Output of a DFT surrogate for known or invented materials (not first-principles results).

ML-r2SCAN run on ZrInCu3 [Pm-3m] finished: elastic constant (C44) = 73.5 GPa
ML-r2SCAN run on PdHo₂Ge₆ [#38] finished: elastic constant (C44) = 56.7 GPa
ML-r2SCAN+U run on MgMnHf2O6 [Ima2] finished: elastic constant (C44) = 76.0 GPa
ML-r2SCAN run on Ga₅Ti₂₀Sb₃P₂C₁₀ [#6] finished: elastic constant (C44) = 92.6 GPa
ML-r2SCAN run on AcLaMg2Ag2Ge2 [P4/mmm] finished: elastic constant (C44) = 39.7 GPa
ML-r2SCAN run on Ru₂ZnBa₃Se₉ [#4] finished: elastic constant (C44) = 22.0 GPa
ML-r2SCAN run on SrSc₃₀Si₂W₂C₃₉ [#164] finished: elastic constant (C44) = 108.9 GPa
ML-r2SCAN run on ScRu2B2N [I4/mmm] finished: elastic constant (C44) = 80.0 GPa
ML-r2SCAN+rVV10 run on ScGa3Te5Se [I41md] finished: elastic constant (C44) = 12.0 GPa
ML-r2SCAN run on NiCo₃N₄ [#6] finished: elastic constant (C44) = 74.4 GPa
ML-r2SCAN run on Rh₂TiMg [#123] finished: elastic constant (C44) = 79.5 GPa
ML-r2SCAN+U run on Ir3Ti2O7 [Fmmm] finished: elastic constant (C44) = 67.0 GPa
ML-r2SCAN run on Ga₃V₂Al₃Mn₄ [#59] finished: elastic constant (C44) = 90.5 GPa
ML-r2SCAN run on Sc4SnC2S [P-6m2] finished: elastic constant (C44) = 72.1 GPa
ML-r2SCAN run on Zn₃Sr₃Cs₆H₂F₁₆ [#9] finished: elastic constant (C44) = 18.5 GPa
ML-r2SCAN run on Pt₂Zr₂Ca [#139] finished: elastic constant (C44) = 33.7 GPa
ML-r2SCAN run on K3Sb7O9Se3 [C2/m] finished: elastic constant (C44) = 12.4 GPa
ML-r2SCAN run on Ga₄Ge₂O [#139] finished: elastic constant (C44) = 30.3 GPa
ML-r2SCAN run on TaNRuRh [Pmmm] finished: elastic constant (C44) = 147.7 GPa
ML-r2SCAN+rVV10 run on Y₅Si₅S₂ [#12] finished: elastic constant (C44) = 61.9 GPa
ML-r2SCAN run on Ni₅₀Al₄MgY₈ [#5] finished: elastic constant (C44) = 76.7 GPa
ML-r2SCAN run on Hf3NbAl3Ge2 [P-62m] finished: elastic constant (C44) = 107.0 GPa
ML-r2SCAN run on TmPtIn [P-62m] finished: elastic constant (C44) = 54.7 GPa
ML-r2SCAN run on SnAg₃F₇ [#8] finished: elastic constant (C44) = 8.5 GPa